In3Ni on amorphous Al2O3 | ML-DFT-r2SCAN (remark: a learned potential made the glass; this method failed a lab check) | effective work function: 4.00 eV
crystalline MoVN2 on amorphous HfSiO4 with 7 O/nm² between them | ML-DFT-r2SCAN (remark: a learned potential made the glass; this method failed a lab check) | effective work function: 5.91 eV
Cd3Si in contact with HfSiO4 | ML-DFT-r2SCAN (remark: a learned potential made the glass; this method failed a lab check) | effective work function: 4.11 eV
Ta3Ir on amorphous Al2O3 | ML-DFT-r2SCAN (remark: a learned potential made the glass; this method failed a lab check) | effective work function: 3.94 eV
Zr3Sn in contact with SiO2 | ML-DFT-r2SCAN (remark: a learned potential made the glass; this method failed a lab check) | effective work function: 3.95 eV
W3Ta in contact with HfO2 | ML-DFT-r2SCAN (remark: a learned potential made the glass; this method failed a lab check) | effective work function: 3.81 eV
Zr3Nb on amorphous ZrO2 | ML-DFT-r2SCAN (remark: a learned potential made the glass; this method failed a lab check) | effective work function: 3.73 eV
crystalline Pd in contact with Al2O3, with 7 interfacial O atoms per nm² | ML-DFT-r2SCAN (remark: a learned potential made the glass; this method failed a lab check) | effective work function: 6.49 eV
FeMo in contact with Al2O3 | ML-DFT-r2SCAN (remark: a learned potential made the glass; this method failed a lab check) | effective work function: 4.09 eV
CdRu in contact with Al2O3 | ML-DFT-r2SCAN (remark: a learned potential made the glass; this method failed a lab check) | effective work function: 3.88 eV
PdTl in contact with HfO2 | ML-DFT-r2SCAN (remark: a learned potential made the glass; this method failed a lab check) | effective work function: 4.12 eV
largely disordered Zn3Pt in contact with ZrO2, with 7 interfacial O atoms per nm² | ML-DFT-r2SCAN (remark: a learned potential made the glass; this method failed a lab check) | effective work function: 4.77 eV
Pt3In on amorphous SiO2 | ML-DFT-r2SCAN (remark: a learned potential made the glass; this method failed a lab check) | effective work function: 4.60 eV
Lu3Al in contact with ZrO2 | ML-DFT-r2SCAN (remark: a learned potential made the glass; this method failed a lab check) | effective work function: 3.60 eV
CoRe in contact with HfO2 | ML-DFT-r2SCAN (remark: a learned potential made the glass; this method failed a lab check) | effective work function: 4.28 eV
Y3Pt in contact with Al2O3 | ML-DFT-r2SCAN (remark: a learned potential made the glass; this method failed a lab check) | effective work function: 3.38 eV
W3V in contact with ZrO2 | ML-DFT-r2SCAN (remark: a learned potential made the glass; this method failed a lab check) | effective work function: 4.01 eV
largely disordered BeTa on amorphous SiO2 | ML-DFT-r2SCAN (remark: a learned potential made the glass; this method failed a lab check) | effective work function: 3.84 eV
Pb3Ta in contact with Al2O3 | ML-DFT-r2SCAN (remark: a learned potential made the glass; this method failed a lab check) | effective work function: 4.17 eV
Au3Ti on amorphous SiO2 | ML-DFT-r2SCAN (remark: a learned potential made the glass; this method failed a lab check) | effective work function: 4.33 eV
largely disordered Ca3Mo in contact with Al2O3, with 2 interfacial O atoms per nm² | ML-DFT-r2SCAN (remark: a learned potential made the glass; this method failed a lab check) | effective work function: 3.15 eV
Mn3Sr in contact with HfO2 | ML-DFT-r2SCAN (remark: a learned potential made the glass; this method failed a lab check) | effective work function: 3.25 eV
crystalline Hf3AlC4 in contact with Al2O3 | ML-DFT-r2SCAN (remark: a learned potential made the glass; this method failed a lab check) | effective work function: 3.65 eV
crystalline MoNb on amorphous HfO2 with 7 O/nm² between them | ML-DFT-r2SCAN (remark: a learned potential made the glass; this method failed a lab check) | effective work function: 4.30 eV
crystalline Zr3AlC4 in contact with HfO2, with 4.5 interfacial O atoms per nm² | ML-DFT-r2SCAN (remark: a learned potential made the glass; this method failed a lab check) | effective work function: 3.55 eV
Au3Ti in contact with Al2O3, with 7 interfacial O atoms per nm² | ML-DFT-r2SCAN (remark: a learned potential made the glass; this method failed a lab check) | effective work function: 5.49 eV
TaSc in contact with ZrO2, with 4.5 interfacial O atoms per nm² | ML-DFT-r2SCAN (remark: a learned potential made the glass; this method failed a lab check) | effective work function: 3.53 eV
largely disordered CdTc in contact with HfO2 | ML-DFT-r2SCAN (remark: a learned potential made the glass; this method failed a lab check) | effective work function: 3.94 eV
PtSi on amorphous HfO2 with 2 O/nm² between them | ML-DFT-r2SCAN (remark: a learned potential made the glass; this method failed a lab check) | effective work function: 4.29 eV
Ti3Ag in contact with SiO2 | ML-DFT-r2SCAN (remark: a learned potential made the glass; this method failed a lab check) | effective work function: 3.83 eV
crystalline Ru3Ti in contact with Al2O3, with 2 interfacial O atoms per nm² | ML-DFT-r2SCAN (remark: a learned potential made the glass; this method failed a lab check) | effective work function: 4.56 eV
crystalline W3TiN4 on amorphous Al2O3 with 7 O/nm² between them | ML-DFT-r2SCAN (remark: a learned potential made the glass; this method failed a lab check) | effective work function: 5.68 eV